# Neural-network predictions for materials that may not exist (not simulated directly)

crystal; space group; case; theory; remark; result
Ti2KSe3; Cmcm, #63; -; ML-r²SCANh; -; predicted band gap 0.6 eV
O12H14N8Sb2; C2/c, #15; -; ML-HSE06; -; predicted band gap 5.2 eV
chalcopyrite silver gallium telluride; -; -; ML-r²SCAN+rVV10, quasi-harmonic to first order; -; mean linear thermal expansion at 300 K by r2SCAN 7 10⁻⁶/K
single-layer GaS/As(0001) interface; -; -; ML-r²SCAN+rVV10; -; unrelaxed work of separation 0.2 J/m²
PtRe3 on amorphous HfSiO4; -; -; ML-r2SCAN; "a learned potential made the glass; this method failed a lab check"; effective work function 4.7 eV
Pmna PdP2O6(010) on I-42m Cu2ZnGeSe4(001); -; -; ML-r²SCAN+rVV10 with HSE06 band edges; -; valence offset (film less substrate) -2.1 eV
Rh7Ga2Cr3V3Nb; C2/m, #12; -; ML-r2SCAN; -; energy of formation -0.4 eV per atom
yttrium nitride; Fm-3m, #225; Si_N defect; ML-r²SCAN with HSE06 band edges; further charges may be stable; transition level above valence band (0/-1) 1.0 eV